Surrogate-model predictions

diamond (C), substitutional vanadium dopant next to a substitutional Sn dopant
functional: surrogate HSE06 hybrid DFT
E_b (isolated defects minus complex) for Sn_C⁰ + vanadium_C⁺ ⇌ (Sn_C–vanadium_C)⁺: 0.08 eV

2H-AlN, germanium atom occupying an aluminum site next to a Mo_Al substitution
functional: surrogate HSE06
charge-neutral pair binding energy: 1.2 eV

β-Si3N4 (P63/m), interstitial C next to interstitial Fe
functional: ML-estimated HSE06
complex binding energy, C_i(+1) + Fe_i(+1) → C_i–Fe_i(+2): 0.41 eV

monoclinic HfO2 (P21/c), one Y atom in place of a host Hf atom adjacent to an interstitial Na atom
functional: ML-estimated HSE06
energy gain upon Y_Hf(0) + Na_i(+1) → Y_Hf–Na_i(+1): 0.14 eV

α-quartz SiO2 (P3221), Ca substituting for Si adjacent to the Ag-on-Si substitution
functional: estimated HSE06
energy lowering upon pairing, Ag_Si(-1) + Ca_Si(-1) → Ag_Si–Ca_Si(-2): 1.37 eV

MgO (Fm-3m), Ge_Mg-S_O pair
functional: ML-predicted HSE06
association energy for Ge_Mg(0) + S_O(0) → Ge_Mg–S_O(0): 0.68 eV

zinc-blende GaAs, S on As's site next to Ti on Ga's site
functional: ML-HSE06
E_B (neutral): 0.3 eV

4H-SiC, Cl_C substitutional defect as a nearest neighbour of the In-on-Si substitution
functional: surrogate HSE06
association energy for Cl_C(+2) + In_Si(-1) → Cl_C–In_Si(+1): 1.6 eV

wurtzite GaN, one H atom in an interstitial position adjacent to Mo on the Ga sublattice
functional: ML-HSE06
binding energy in the neutral charge state: 1.5 eV

orthorhombic Si2N2O, As at a Si site next to P substituting for Si
functional: ML-estimated HSE06
pair binding energy for a Fermi level at mid-gap: 0.29 eV

cubic In2O3, V_In-V_In complex
functional: ML-HSE06
neutral complex dissociation energy: 1.31 eV

silicon, Ge substituting for Si adjacent to Ag occupying one Si site
functional: ML-HSE06
neutral complex dissociation energy: 0.11 eV

zinc-blende ZnSe, Cl_Se-Ga_Zn complex
functional: surrogate HSE06
Fermi-level-dependent binding energy at the valence band's top: -0.38 eV

monoclinic ZrO2, Se on O's site next to interstitial Li
functional: ML-estimated HSE06
binding energy (positive if they attract) (Fermi level at mid-gap): 0.21 eV

bulk 2H-MoS2, W on Mo's site next to interstitial N
functional: surrogate HSE06
charge-conserving binding energy for W_Mo(0) + N_i(+1) → W_Mo–N_i(+1): 0.09 eV

hexagonal La2O3, first-neighbour pair formed by the V_La defect and substitutional As on the O site
functional: surrogate HSE06
binding energy of the pair in charge state -2: 1.97 eV

wurtzite ZnO, 1NN complex of Li at a site normally held by Zn with a single Fe interstitial
functional: ML-predicted HSE06
energy gain upon Li_Zn(-1) + Fe_i(+1) → Li_Zn–Fe_i(0): 1.05 eV

α-Al2O3, complex of Ge in place of one Al atom and a Cr_i interstitial
functional: ML-estimated HSE06
binding energy with pair and constituents neutral: 1.68 eV

HfZrO4 (Pc), magnesium replacing a zirconium atom next to a vacancy on the zirconium site, an ordered alloy
functional: surrogate HSE06
energy lowering upon pairing, Mg_Zr(-2) + v_Zr(-2) → Mg_Zr–v_Zr(-4): 0.09 eV

hafnon, HfSiO4, complex of the C_O substitutional defect and one B atom in place of a host Si atom at nearest-neighbour separation
functional: ML-estimated HSE06
binding energy of the neutral pair: 3.42 eV

cubic BN, nearest-neighbour pair of one Zr atom in place of a host B atom and C occupying one N site
functional: ML-estimated HSE06
binding energy for all-neutral constituents: 4.58 eV

rutile TiO2 (P42/mnm), one N atom in an interstitial position in the first coordination shell of the H interstitial
functional: estimated HSE06
energy gain upon H_i(+1) + N_i(+4) → H_i–N_i(+5): 0.12 eV

β-Ga2O3, Mo atom occupying a Ga site next to a Na atom at an interstitial site
functional: ML-estimated HSE06
energy lowering upon pairing, Mo_Ga(+1) + Na_i(+1) → Mo_Ga–Na_i(+2): -0.33 eV

quartz-type GeO2, Nb at a Ge site paired with a Cu atom at an interstitial site
functional: ML-predicted HSE06
defect-pair binding energy for Nb_Ge(+1) + Cu_i(-1) → Nb_Ge–Cu_i(0): 1.83 eV